Surrogate-model predictions

At the ML-r²SCAN+rVV10 level, Fd3̄m Ti₂C (100) grown on Fm3̄m NaBr (100) (remark: this method failed a lab check: work of separation) shows a work of separation per unit area of 0.52 J/m^2.
According to ML-r²SCAN+rVV10, Ni(001) on MoSi2(001) (molybdenum disilicide structure) (remark: this method has passed no lab check, and failed one on pairs that react) has an interface separation energy of 4.94 J/m^2.
At the ML-r²SCAN+rVV10 level, P4/nmm HfSiS (001) grown on P6/mmm SrAg₅ (101̄0) shows a work of separation per unit area of 1.11 J/m^2.
According to ML-r²SCAN+rVV10, Fm3̄m LiI (100) grown on F4̄3m InAs (110) has a work of separation per unit area of 0.36 J/m^2.
According to ML-r²SCAN+rVV10, P6₄22 TaSi₂ (101̄0) grown on Fd3̄m C (110) (remark: this method failed a lab check: work of separation) has a work of separation per unit area of 4.37 J/m^2.
According to ML-r²SCAN+rVV10, P6/mmm ThIr₅ (0001) grown on Pm3̄m HoTl (100) has a work of separation per unit area of 4.81 J/m^2.
According to ML-r²SCAN+rVV10, Fm-3m Na2Te(111) on Cmcm Ca3VN3(010) has a work of separation per unit area of 0.79 J/m^2.
At the ML-r²SCAN+rVV10 level, P4/mmm TaRu(101) on I41/amd YSi2(103) shows a work of separation per unit area of 3.41 J/m^2.
According to ML-r²SCAN+rVV10, Cmcm BaPd (010) grown on Fm3̄m K₂O (110) (remark: this method failed a lab check: work of separation) has a work of separation per unit area of 0.85 J/m^2.
At the ML-r²SCAN+rVV10 level, Pm3̄m RuAl (100) grown on R3̄m Sr₂NI (0001) (remark: this method failed a lab check: work of separation) shows a work of separation per unit area of 0.9 J/m^2.
According to ML-r²SCAN+rVV10, Fm3̄m Co (100) grown on F4̄3m NbRuSb (100) (remark: this method failed a lab check: work of separation) has a work of separation per unit area of 2.86 J/m^2.
At the ML-r²SCAN+rVV10 level, Fm3̄m Co₂FeAl (110) grown on P4₁32 Mo₃Al₂C (110) shows a work of separation per unit area of 3.8 J/m^2.
According to ML-r²SCAN+rVV10, P6/mmm NdGa2(0001) on Pnma BiF3(101) (remark: this method failed a lab check: work of separation) has a work of separation per unit area of 3.7 J/m^2.
At the ML-r²SCAN+rVV10 level, Cmcm ZrSi2(010) on Fd-3m C(110) (remark: this method failed a lab check: work of separation) shows a work of separation per unit area of 4.44 J/m^2.
According to ML-r²SCAN+rVV10, CuPd (110)/TiO2-terminated cubic perovskite-type BaTiO₃ (001) (remark: this method failed a lab check: a work of adhesion's change between two substrates) has an interface separation energy of 1.42 J/m^2.
According to ML-r²SCAN+rVV10, Pna2₁ BiInO₃ (110) grown on I4/mmm Ba₂SnO₄ (001) has a work of separation per unit area of 0.83 J/m^2.